Surrogate-model predictions

Crystal	Method	Remark	Interfacial work of separation [J m-2]
Ni2Ge(100) [Pnma] on a HfZrO4(001) [P-1] [baddeleyite (001)] substrate	surrogate r²SCAN+rVV10	this method failed a lab check: work of separation	1.43
Im-3m W(100) on P63/mmc Mg(10-10)	surrogate r²SCAN+rVV10	-	3.18
ScGe2(010) [Cmcm] on a CeO2(110) [Fm-3m] substrate	surrogate r²SCAN+rVV10	this method failed a lab check: work of separation	2.8
P4/mcc NbTe4(110) on P-31m CdAs2O6(10-11)	surrogate r²SCAN+rVV10	this method failed a lab check: work of separation	0.35
film of Ti(0001) on Sb2O3(100)	surrogate r²SCAN+rVV10	this method failed a lab check: a work of adhesion's change between two substrates	3.8
Pnma YFeO3(100) on Pnma GdAlO3(100)	surrogate r²SCAN+rVV10	-	3.66
Mg3Sb2(10-11) [P-3m1] on an Ar(100) [Fm-3m] substrate	surrogate r²SCAN+rVV10	-	0.14
Sb2Te(0001) [P-3m1] on a Cu(100) [Fm-3m] substrate	surrogate r²SCAN+rVV10	-	1.38
Pm-3m KMgF3(110) on Cmc21 Sr2Nb2O7(010)	surrogate r²SCAN+rVV10	-	0.83
AuSn(10-11) [P63/mmc] on a Ta4N5(100) [I4/m] substrate	surrogate r²SCAN+rVV10	-	2.02
Fm-3m ZrC(100) on P4/nmm BaHBr(001)	surrogate r²SCAN+rVV10	this method failed a lab check: work of separation	0.39
Bi(01-12) [R-3m] on a SrH2(100) [Pnma] substrate	surrogate r²SCAN+rVV10	this method failed a lab check: work of separation	0.6
Y2BiO2(001) [I4/mmm] on a PtIn2(111) [Fm-3m] substrate	surrogate r²SCAN+rVV10	-	2.23
CuSe2(101) [Pnnm] on a Cs(100) [Im-3m] substrate	surrogate r²SCAN+rVV10	-	1.42
WB2(0001) [P63/mmc] on a TlF(100) [Pbcm] substrate	surrogate r²SCAN+rVV10	this method failed a lab check: work of separation	0.87
P-6m2 MoC(11-20) on R-3m GeSb2Te4(0001)	surrogate r²SCAN+rVV10	this method failed a lab check: work of separation	1.24